Surrogate-model predictions

Crystal	Theory	Remark	Work of separation [J/m2]
iron monosilicide (100) on zinc chloride (010)	surrogate r²SCAN+rVV10	-	1.29
Im-3m Mo(110) on Pm-3m Ni3Ge(111)	surrogate r²SCAN+rVV10	-	4.85
P63/mmc Re(0001) on Pm-3n W(111)	surrogate r²SCAN+rVV10	-	5.73
CoPt (001) on ThIr5 (0001)	surrogate r²SCAN+rVV10	-	5.37
pentamolybdenum trisilicide (101) on rubidium sulfide (111)	surrogate r²SCAN+rVV10	this method failed a lab check: work of separation	0.99
sodium selenide (110) on perovskite calcium stannate (001)	surrogate r²SCAN+rVV10	-	0.89
InSbS3 (001) on lithium antimonide (111)	surrogate r²SCAN+rVV10	-	0.78
Ti3AlC (110) on aluminum antimonide (110)	surrogate r²SCAN+rVV10	this method failed a lab check: work of separation	3.14
P42/mnm MoO2(100) on Pm-3m TlBr(110)	surrogate r²SCAN+rVV10	this method failed a lab check: work of separation	0.34
Fm-3m NaCl(100) on Pnma SrHfO3(010)	surrogate r²SCAN+rVV10	-	1.17
R-3c Zr3O(0001) on Fm-3m RbBr(110)	surrogate r²SCAN+rVV10	this method failed a lab check: work of separation	0.6
zinc aluminum selenide (100) on zinc monoantimonide (100)	surrogate r²SCAN+rVV10	-	0.3